Machine-learning estimates, not calculations

Fe migration by the vacancy mechanism in Al2O3 (R-3c) (corundum, on Al's site, paired with a vacancy of Al, charge -4) was studied in estimated r2SCAN meta-GGA, where its migration barrier equals 2.39 eV.